Output of a DFT surrogate (not simulated directly).

## Pt(111) on Pd2Si(11−21) (Fe2P structure)
ML-r²SCAN+rVV10 results
remark: this method failed a lab check
interface separation energy: 3.74 J/m2

## double perovskite SmBa2SbO6(100) surface
ML-r²SCAN results
E_ads(H) from r2SCAN: -0.03 eV